Predictions of a model fitted to DFT (not calculations):

With ML-r²SCAN+rVV10 shifted to the HSE06 gap, we obtain for Br<sub>6</sub>Cs<sub>2</sub>GaK [Fm-3m, No. 225] a direct absorption onset at α = 1 μm⁻¹ of 3.86 eV. Calculations on rock-salt NiO (100) contacted by tetragonal Sn (110) with ML-r²SCAN+rVV10 with HSE06 band edges (remark: this method failed a lab check) yield a hole injection barrier of 1.74 eV.